Estimates, from a fitted model

Columns: ML-estimated band gap [eV]; ML-estimated enthalpy of formation [eV/atom]; ML-estimated CTE [ppm/K]
Ga<sub>0.75</sub>In<sub>0.25</sub>As<sub>0.76</sub>Sb<sub>0.24</sub>: 0.74, -0.32, 6.4
Co<sub>3</sub>O<sub>7</sub>Sb: 1.6, -1.4, 8
Fe3Bi4Pb6O21: 1.6, -1.2, 10
CoMnO<sub>6</sub>Pr<sub>2</sub>: 1.2, -2.8, 11
Na<sub>1.9</sub>Ag<sub>0.1</sub>Ga<sub>2</sub>SnS<sub>6</sub>: 2.7, -1.0, 14
Cu<sub>2</sub>CdGeS<sub>2.5</sub>Se<sub>1.5</sub>: 1.7, -0.47, 9
TlBiTeS: 0.18, -0.32, 18
Si<sub>0.5</sub>Ge<sub>0.5</sub>O<sub>2</sub>: 6.8, -2.6, 9